tetragonal CoGa4N5 [P-4m2] by ML-r2SCAN -> predicted band gap 0.2 eV
Hf3Te2(001) grown on monoclinic molybdenum dioxide (010) by ML-r2SCAN+rVV10 (remark: this method failed a lab check) -> work of separation 0.4 J/m²
PVO4 [I41md] by ML-HSE06 -> predicted band gap 2.5 eV
tetragonal Sr9La3Cu3N8 [I4mm], point defect V_N^{0}, μ_N at the N-rich limit by ML-r2SCAN -> defect formation energy 1.7 eV
TaLu on amorphous HfO2 with 2 O/nm² between them by ML-r2SCAN (remark: a learned potential made the glass; this method failed a lab check) -> effective work function 3.4 eV
Pmn21 Ag3PSe4(010) on R-3m CdCl2(0001) by ML-r2SCAN+rVV10 with HSE06 band edges -> valence offset (film less substrate) 3.2 eV
P4/mmm NbIr(100) on F-43m ScPdSb(110) by ML-r2SCAN+rVV10 with HSE06 band edges (remark: this method failed a lab check) -> electron barrier 0.5 eV
orthorhombic RbAgSe4 [P2_12_12_1], point defect N_Se by ML-r2SCAN+rVV10 with HSE06 band edges (remark: further charges may be stable) -> transition level above valence band (0/-1) 1.1 eV
BiO2 [C2/c], (100) surface, from the bulk band edges by ML-HSE06 -> ionization energy 6.3 eV
Ru2P on CdTe(110) by ML-r2SCAN with HSE06 band edges (remark: this method failed a lab check) -> electron barrier 0.2 eV
orthorhombic LaYCoCu(1 2 2) surface [Amm2] by ML-RPBE -> adsorption energy of CO by RPBE -1.9 eV
orthorhombic DyBO3 [Pnma], point defect Dy_i by ML-r2SCAN with HSE06 band edges (remark: further charges may be stable; 4f levels left out) -> transition level above valence band (+1/0) 5.3 eV
monoclinic Ag2Al2TeSe3 [C2], point defect Sr_Ag, under the most favorable growth conditions for the defect by ML-r2SCAN+rVV10 with HSE06 band edges (remark: further charges may be stable) -> formation energy with Fermi level in mid gap 1.5 eV
CaRu2 [Fd-3m] by ML-r2SCAN, from the Fermi surface -> mean plasma frequency 5.1 eV
P2O5 [P4/ncc] by ML-r2SCAN -> static permittivity 5.9
two-layer YPS4 slab by ML-r2SCAN+rVV10 (remark: this method failed a lab check) -> work of separation 0.22 J/m²
iridium in ruthenium at 600 K by ML-r2SCAN -> free energy of segregation to grain boundaries -0.2 eV
WSi2N4 monolayer contacted by vanadium nitride (100) by ML-r2SCAN+rVV10 with HSE06 band edges (remark: this method failed a lab check) -> electron barrier 0.7 eV
orthorhombic Hf5Bi(1 3 1) surface [Cmmm] by ML-r2SCAN -> surface energy 1.4 J/m2
melt-quenched amorphous Ta0.45Al0.28Hf0.27O2.085 by ML-r2SCAN with HSE06's shift (remark: a learned potential made the glass; this method failed a lab check) -> predicted Tauc gap 4.9 eV
In0.0625Ga0.9375As0.9375P0.0625/InP on InP(001) by ML-HSE06 with spin–orbit coupling (remark: this method failed a lab check) -> electron barrier from the first layer into the second 0.1 eV
triclinic Np2O5Cl4 [P-1], at a temperature of 300 K by ML-r2SCAN -> isotopically pure lattice thermal conductivity 1.4 W/(m K)
monoclinic K2HgSe2 [C2/m] by ML-r2SCAN+rVV10 -> mean electron mass 0.4 m_e
orthorhombic CsLu2CuSe4 [Cmcm] by ML-HSE06 -> predicted band gap 1.8 eV
film of crystalline Pb3Nb on a-Al2O3 by ML-r2SCAN (remark: a learned potential made the glass; this method failed a lab check) -> effective work function 4.1 eV
tin dioxide (110) (rutile structure) with a copper(111) overlayer by ML-r2SCAN+rVV10 with HSE06 band edges -> electron barrier -0.1 eV
triclinic ScMg3Cr6Si8 [P1] by ML-PBEsol -> energy of formation -0.3 eV/atom
In0.5Al0.5As0.4375Sb0.5625/In0.4375Ga0.5625Sb on InAs0.9375Sb0.0625(110) by ML-HSE06 with spin–orbit coupling (remark: this method failed a lab check) -> electron barrier from the first layer into the second 0.0 eV
Na2Mn3F8 [C2/m], (100) surface by ML-r2SCAN+U -> surface energy 0.3 J/m2
Si0.28125Ge0.625Sn0.09375/AlxGa1−xAs (x = 0.375) interface on InAs(110) by ML-HSE06 with spin–orbit coupling (remark: this method failed a lab check) -> hole barrier from the first layer into the second 0.5 eV
orthorhombic BaLaAuS3 [Cmcm] by ML-r2SCAN -> hole mass 1.1 m_e
orthorhombic Zr3Si9Pd6Ru2Pt4 [Cmcm] by ML-r2SCAN (remark: without LO-TO splitting) -> top optical phonon 464 cm-1